Surrogate-model predictions

We ran estimated HSE on migration of the Ge interstitial in rhombohedral LaAlO3 [R-3c, #167] (rhombohedral, q = 0) and found that its migration barrier is 1.05 eV.
When migration of the P interstitial in rhombohedral Al2O3 [R-3c, #167] (corundum, q = +1) is calculated with surrogate HSE, the migration barrier is 2.04 eV.
When migration of the Ga interstitial in rhombohedral LiTaO3 [R3c, #161] (rhombohedral, q = +1) is calculated with ML-predicted HSE, the migration barrier is 1.23 eV.
We ran ML-r²SCAN on migration of the Si interstitial in monoclinic ZrO2 [P2_1/c, #14] (monoclinic, q = 0) and found that its migration barrier is 2.26 eV.
When Sb migration by the interstitial mechanism in AlN [P63mc] (wurtzite, charge +1) is calculated with ML-predicted HSE, the migration barrier is 1.63 eV.
When Ru migration by the interstitial mechanism in ZnTe [F-43m] (zinc-blende, charge +2) is calculated with surrogate r²SCAN, the migration barrier is 1.03 eV.
When As migration by the vacancy mechanism in ZnS [F-43m] (zinc-blende, on S's site, paired with a vacancy of S, charge -1) is calculated with ML-predicted r²SCAN, the migration barrier is 2.67 eV.
When Ti-vacancy-assisted migration of Ti-site N in cubic TiC [Fm-3m, #225] (rock-salt) is calculated with ML-r²SCAN, the migration barrier is 5.14 eV.
We ran ML-estimated r²SCAN on Ga-vacancy-assisted migration of Ga-site Mo in cubic GaSb [F-43m, #216] (zinc-blende, q = -1) and found that its migration barrier is 1.78 eV.
When Fe migration by the interstitial mechanism in Cu2O [Pn-3m] (cuprite, charge +3) is calculated with ML-predicted HSE, the migration barrier is 0.69 eV.
We ran ML-estimated r²SCAN on migration of the S interstitial in hexagonal WSe2 [P6_3/mmc, #194] (bulk 2H, q = +2) and found that its migration barrier is 1.09 eV.
We ran ML-r²SCAN on Nb migration by the interstitial mechanism in Si3N4 [P63/m] (β-phase, charge +2) and found that its migration barrier is 1.17 eV.
We ran ML-predicted HSE on migration of the Br interstitial in tetragonal SnO2 [P4_2/mnm, #136] (rutile, q = +3) and found that its migration barrier is 1.22 eV.
When migration of the Cd interstitial in orthorhombic Si2N2O [Cmc2_1, #36] (orthorhombic, q = +1) is calculated with estimated r²SCAN, the migration barrier is 0.58 eV.
When Y-vacancy-assisted migration of Y-site W in cubic Y2O3 [Ia-3, #206] (bixbyite, q = 0) is calculated with estimated HSE, the migration barrier is 3.32 eV.
We ran ML-predicted HSE on Cu migration by the vacancy mechanism in SiC [F-43m] (3C, on Si's site, paired with a vacancy of Si, charge -1) and found that its migration barrier is 4.64 eV.
We ran ML-estimated r²SCAN on migration of the Be interstitial in cubic C [Fd-3m, #227] (diamond-cubic, q = +2) and found that its migration barrier is 1.21 eV.
We ran ML-estimated r²SCAN on migration of the Au interstitial in orthorhombic YF3 [Pnma, #62] (orthorhombic, q = +2) and found that its migration barrier is 1.56 eV.
We ran ML-estimated r²SCAN on Si-vacancy-assisted migration of Si-site Bi in cubic Si [Fd-3m, #227] (diamond-cubic, q = -2) and found that its migration barrier is 1.86 eV.
We ran surrogate r²SCAN on migration of the Zr interstitial in cubic GaP [F-43m, #216] (zinc-blende, q = +2) and found that its migration barrier is 1.75 eV.
We ran ML-predicted r²SCAN on Si-vacancy-assisted migration of Si-site Sn in orthorhombic NiSi [Pnma, #62] (orthorhombic) and found that its migration barrier is 1.85 eV.
We ran ML-estimated r²SCAN on migration of the Sr interstitial in cubic MgO [Fm-3m, #225] (rock-salt, q = +2) and found that its migration barrier is 2.24 eV.
When migration of the Ta interstitial in cubic ordered Si0.5Ge0.5 [F-43m, #216] (ordered zinc-blende, q = +2) is calculated with ML-r²SCAN, the migration barrier is 2.24 eV.
When migration of the Cu interstitial in monoclinic ordered Hf0.5Zr0.5O2 [Pc, #7] (ordered ferroelectric, q = 0) is calculated with estimated HSE, the migration barrier is 1.24 eV.
We ran estimated r²SCAN on P migration by the vacancy mechanism in TaC [Fm-3m] (rock-salt, on C's site, paired with a vacancy of C) and found that its migration barrier is 3.91 eV.
We ran ML-predicted HSE on Br migration by the interstitial mechanism in SnO [P4/nmm] (tetragonal, charge +1) and found that its migration barrier is 0.86 eV.
We ran estimated HSE on Cr migration by the interstitial mechanism in TiO2 [I41/amd] (anatase, charge +6) and found that its migration barrier is 1.96 eV.
When migration of the Cl interstitial in hexagonal MoS2 [P6_3/mmc, #194] (bulk 2H, q = -1) is calculated with ML-predicted r²SCAN, the migration barrier is 0.94 eV.
We ran ML-HSE on migration of the C interstitial in cubic AlAs [F-43m, #216] (zinc-blende, q = +2) and found that its migration barrier is 1.09 eV.
We ran ML-HSE on migration of the Br interstitial in hexagonal BeO [P6_3mc, #186] (wurtzite, q = -1) and found that its migration barrier is 1.67 eV.
When migration of the Hf interstitial in cubic ZnSe [F-43m, #216] (zinc-blende, q = +4) is calculated with ML-predicted HSE, the migration barrier is 1.81 eV.
We ran ML-HSE on As-vacancy-assisted migration of As-site Cl in cubic GaAs [F-43m, #216] (zinc-blende, q = -1) and found that its migration barrier is 2.79 eV.